Estimates for ideal, clean interfaces

ML-r²SCAN+rVV10 gives CeO2(111) grown on CaI2(0001) a work of separation of 0.2 J m⁻².
ML-r²SCAN+rVV10 gives TiAl3(101) grown on Nb2C(100) a work of separation of 4.2 J m⁻².
ML-r²SCAN+rVV10 gives NbTe4(110) grown on ZrN(100) a work of separation of 1.1 J m⁻².
ML-r²SCAN+rVV10 gives Ti2AlC(0001) grown on Cu2WS4(001) (remark: this method failed a lab check: work of separation) a work of separation of 2.7 J m⁻².
ML-r²SCAN+rVV10 predicts that Pbam Ca2SnO4(010) on Pnma CaSc2O4(100) has a work of separation of 1.8 J m⁻².
ML-r²SCAN+rVV10 predicts that Ti2GaC(0001) grown on MgF2(101) (remark: this method failed a lab check: work of separation) has a work of separation of 1.5 J m⁻².
ML-r²SCAN+rVV10 gives a film of Rh(111) on Li3PO4(010) (remark: this method failed a lab check: a work of adhesion's change between two substrates) a work of separation of 0.8 J m⁻².
ML-r²SCAN+rVV10 predicts that Os(0001) grown on MnGa(001) has a work of separation of 5 J m⁻².